A fitted model's guesses.

With ML-r2SCAN, we obtain for NbTaAs (I4/mmm, No. 139) an estimated band gap of 0.00 eV.

With ML-r²SCAN+rVV10, we obtain for BaZnSe2 (P4_2/m, No. 84) (calculated at 300 K) an isotopically pure lattice thermal conductivity of 1.32 W/(m K).

Calculations on amorphous As46Sb12Se42 with ML-r²SCAN+D3 (remark: a learned potential made the glass) yield an estimated gap without tail states of 1.48 eV.

With an ML model of a dielectric-dependent hybrid + spin-orbit coupling, we obtain for Ba0.5Sr0.5Zr0.25Sn0.75O3/NaTaO3 on a (001) KNbO3 substrate (remark: this method failed a lab check) an electron barrier from the first layer into the second of -0.87 eV.

With ML-r²SCAN+rVV10, we obtain for Pmc21 AlInN2(100) [wurtzite (11-20)] on P-3m1 SrMg2Sb2(0001) (remark: this method failed a lab check) a work of separation of 1.61 J/m².

With ML-r²SCAN+rVV10, we obtain for P0.74Hf0.14N0.12 glass (ρ = 2.265 g/cm³) (remark: a learned potential made the glass) a Young's modulus of 86 GPa.

Calculations on a H interstitial (H_i) in Bi2Te3 (C2/m, No. 12) with an ML model of the study of a defect (r²SCAN+rVV10, against HSE06's band edges) (remark: further charges may be stable) yield a defect's formation energy in mid-gap, under the growth that favours it of 1.14 eV.

Calculations on F on Se's site in TeSe (P1) (in the growth that favours it most) with ML-r²SCAN+rVV10 with HSE06 band edges (remark: further charges may be stable) yield a formation energy with Fermi level in mid gap of 1.11 eV.

With ML-r2SCAN, we obtain for a neutral Ga vacancy (V_Ga) in Ga7FeCuPt5 (P1, No. 1) (Ga-rich) a defect formation energy of 1.05 eV.

With ML-r²SCAN+rVV10 with HSE06 band edges, we obtain for I4/mmm Ca2ZnN2(001) on C2/m Ga2O3(100), fit 2 a valence offset (film less substrate) of 3.56 eV.

With ML-r²SCAN+rVV10 with HSE06 band edges, we obtain for Na on the Ga site (Na_Ga) in NaGaTe2 (I-42d, No. 122) (remark: further charges may be stable) a transition level above valence band (0/-1) of 0.52 eV.

With ML-HSE06, we obtain for Sb2Te5As4Se10 (Amm2, No. 38) an electronic permittivity of 13.4.

With ML-r2SCAN, we obtain for the (100) surface plane of ScInAl2 (P4/mmm, No. 123) a surface energy of 1.15 J/m².

With ML-r²SCAN with HSE06 band edges, we obtain for a Ni vacancy (V_Ni) in double perovskite Ca2NiWO6 (under the most favorable growth conditions for the defect) (remark: further charges may be stable) a formation energy with Fermi level in mid gap of 1.55 eV.

Calculations on a neutral O vacancy (V_O) in A-site-ordered perovskite CaCu3Ti4O12 (O-rich) with ML-PBEsol yield a defect formation energy of 3.38 eV.

Calculations on the (102) surface of La6SnGe (P4/mmm) with ML-r2SCAN yield a work function of 2.86 eV.

Calculations on Al9Si2O16(LaO3) (Cm) with ML-r2SCAN yield a bulk modulus of 165 GPa.

Calculations on amorphous La52B48 oxynitride with 6% N with ML-r2SCAN (remark: a learned potential made the glass) yield a static dielectric constant of 16.2.

Calculations on PbHf0.25Ti0.75O3/PbHf0.25Ge0.75O3 on Sr0.5Pb0.5Zr0.5Hf0.5O3(001) with an ML model of a dielectric-dependent hybrid + spin-orbit coupling (remark: this method failed a lab check) yield an electron barrier from the first layer into the second of 0.21 eV.

With ML-r2SCAN, we obtain for a dilute Pd solute in Ta (Im-3m) a heat of solution from its element of -0.74 eV.

With ML-HSE06, we obtain for Li3La3HfS8 (R-3m, No. 166) an estimated band gap of 2.65 eV.

With ML-r²SCAN with hybrid band edges, we obtain for an a-Ta0.7Lu0.3O2.2/4H-SiC stack (remark: a learned potential made the glass; this method failed a lab check) an electron barrier of 0.36 eV.

With ML-r2SCAN, we obtain for AlO(OH) (Pmn21) an electronic permittivity of 3.01.

With ML-HSE06, we obtain for substitutional Ca on the Sr site (Ca_Sr) in Sr2NbN3 (C2/c, No. 15) (remark: further charges may be stable) a transition level above valence band (+1/0) of 0.04 eV.

Calculations on Hf3Ag12Ge6Te14Se4 (P-43m, No. 215) with ML-r2SCAN yield a static permittivity of 12.7.

With ML-r2SCAN, we obtain for TaScC2 (P4/mmm, No. 123) (remark: without LO-TO splitting) a top optical phonon of 645 cm⁻¹.

Calculations on the TaPd2/InAlAs2(001) interface with ML-r2SCAN yield an interface energy of 0.66 J/m².

With ML-r2SCAN, we obtain for Li4Fe4Co5Ni5 (P6/mmm, No. 191) a plasma frequency of 4.67 eV.

Calculations on Na2Li4TaNO8 (Cm, No. 8) with ML-r2SCAN yield a mean electron mass of 3.6 electron masses.

With ML-r²SCAN+rVV10 with HSE06 band edges, we obtain for Ti6O(0001) on a LaTaO4(100) substrate, fit 3 (remark: this method failed a lab check) an electron barrier of 0.28 eV.

Calculations on the (110) surface plane of Sr3Ag (P4/mmm, No. 123) with ML-RPBE yield an adsorption energy of CH3 by RPBE of 0.50 eV.

Calculations on Be3Al6Sb4As3P5 (P1) with ML-r²SCAN+rVV10 yield an estimated band gap of 1.00 eV.